compound  space group  theory  remark  highest optical phonon frequency at Γ [cm⁻¹]
LiMnO2  Pmmn  ML-r2SCAN+U  without LO-TO splitting  636